compound  theory  remark  W_sep (unrelaxed) [J/m^2]
crystalline HfLu on amorphous ZrO2  ML-DFT (r2SCAN)  a learned potential made the glass  5.09
Zr3Si/a-Al2O3  ML-DFT (r2SCAN)  a learned potential made the glass  2.83
crystalline Ru3Sc/a-Al2O3, with 4.5 interfacial O atoms per nm²  ML-DFT (r2SCAN)  a learned potential made the glass  3.07
crystalline WC on amorphous HfSiO4  ML-DFT (r2SCAN)  a learned potential made the glass  0.84
crystalline MoScN2/a-HfO2, with 4.5 interfacial O atoms per nm²  ML-DFT (r2SCAN)  a learned potential made the glass  4.42
crystalline Ta3ZrC4/a-HfO2, with 7 interfacial O atoms per nm²  ML-DFT (r2SCAN)  a learned potential made the glass  2.52
WBa/a-Al2O3  ML-DFT (r2SCAN)  a learned potential made the glass  2.02
largely disordered CrTa/a-Al2O3, with 7 interfacial O atoms per nm²  ML-DFT (r2SCAN)  a learned potential made the glass  2.11
V3Ta/a-ZrO2  ML-DFT (r2SCAN)  a learned potential made the glass  3.94
InTa/a-ZrO2, with 7 interfacial O atoms per nm²  ML-DFT (r2SCAN)  a learned potential made the glass  2.52
Tc3Si/a-ZrO2  ML-DFT (r2SCAN)  a learned potential made the glass  2.14
RhSb/a-SiO2  ML-DFT (r2SCAN)  a learned potential made the glass  0.04
largely disordered TiRe on amorphous HfO2 with 7 O/nm² between them  ML-DFT (r2SCAN)  a learned potential made the glass  3.94
Lu3Ti/a-ZrO2, with 4.5 interfacial O atoms per nm²  ML-DFT (r2SCAN)  a learned potential made the glass  4.73
crystalline YAlN2 on amorphous Al2O3 with 4.5 O/nm² between them  ML-DFT (r2SCAN)  a learned potential made the glass  3.60
crystalline Hf3OsN4/a-HfO2, with 2 interfacial O atoms per nm²  ML-DFT (r2SCAN)  a learned potential made the glass  4.46
crystalline Sb3AuN4/a-Al2O3, with 7 interfacial O atoms per nm²  ML-DFT (r2SCAN)  a learned potential made the glass  2.30
crystalline Zr3AlC4/a-Al2O3  ML-DFT (r2SCAN)  a learned potential made the glass  2.93
Cr3Ti/a-Al2O3  ML-DFT (r2SCAN)  a learned potential made the glass  3.02
Nb3Fe/a-Al2O3  ML-DFT (r2SCAN)  a learned potential made the glass  2.74
crystalline Nb3YN4/a-HfO2  ML-DFT (r2SCAN)  a learned potential made the glass  2.20
Y3Al on amorphous Al2O3 with 2 O/nm² between them  ML-DFT (r2SCAN)  a learned potential made the glass  3.60
MnRu/a-HfO2  ML-DFT (r2SCAN)  a learned potential made the glass  2.15
Os3Ca/a-ZrO2  ML-DFT (r2SCAN)  a learned potential made the glass  2.67